# A fitted model's guesses for known or invented materials

We ran ML-r2SCAN+rVV10 on InZr₂Te₄ (P2/m, No. 10) (remark: without LO-TO splitting) and found that its ω_max(Γ) is 204 cm-1.
When Ta₂Cd₂BrNO₄ (Pmc2₁, No. 26) is calculated with ML-DFT-r2SCAN, the electron band mass is 0.57 mₑ.
When Cs₂AlF₅·H₂O (Cmcm, No. 63) is calculated with ML-DFT-r2SCAN, the static relative permittivity is 6.6.
We ran ML-DFT-r2SCAN on Ca₃ZnB₄As₄O₂₀ (C2/c, No. 15) and found that its compression modulus is 116 GPa.
We ran ML-r2SCAN with HSE06 band edges on ErAu on AlN(0001̄) (remark: this method failed a lab check; 4f levels left out) and found that its n-type Schottky barrier height is 2.00 eV.
We ran ML-DFT-r2SCAN on Ag₄Zn₅Sn (Immm, No. 71) and found that its shear modulus of elasticity is 19.7 GPa.
We ran ML-r2SCAN with HSE06's shift on a-(Ta₂O₅)₀.₄₁(La₂O₃)₀.₃₆(Al₂O₃)₀.₂₃ (remark: a learned potential made the glass; this method failed a lab check) and found that its predicted optical band gap Eg from the Tauc plot is 5.12 eV.
We ran ML-DFT-PBEsol on TmRu₄B₄ (P4̄m2, No. 115) (remark: 4f levels left out) and found that its predicted bandgap energy is 0.00 eV.
When amorphous Si38La36Hf26 oxide is calculated with ML-r2SCAN with HSE06's shift (remark: a learned potential made the glass; this method failed a lab check), the predicted optical band gap Eg from the Tauc plot is 6.02 eV.
When ScSeBr (P2₁/c, No. 14) is calculated with ML-r2SCAN+rVV10, the predicted bandgap energy is 1.95 eV.
We ran ML-r2SCAN+rVV10 with HSE06 band edges on the ZrO2-terminated BaZrO₃(001)–Cu₃Au(111) interface and found that its n-type Schottky barrier height is 1.85 eV.
We ran ML-HSE06+SOC on ZnTe/In0.0625Al0.9375As0.5625Sb0.4375 on ZnTe(001) (remark: this method failed a lab check) and found that its CBM of In₀.₀₆₂₅Al₀.₉₃₇₅As₀.₅₆₂₅Sb₀.₄₃₇₅ relative to ZnTe is -0.41 eV.